Pu₅Sn₄ is associated with an ML-estimated formation enthalpy of -0.64 eV atom⁻¹.